Surrogate-model predictions

3C-SiC, Au_C-S_C complex
functional: estimated HSE06
binding energy of the +1 complex: 1.03 eV

monoclinic ZrO2, Mg on Zr's site next to interstitial Fe
functional: ML-estimated HSE06
energy lowering upon pairing, Mg_Zr(-2) + Fe_i(+1) → Mg_Zr–Fe_i(-1): 1.05 eV

alpha-quartz SiO2, complex of C in place of one O atom and an O_i interstitial
functional: surrogate HSE06
binding energy (positive if they attract) (C_O(0) + O_i(0) → C_O–O_i(0)): 4.55 eV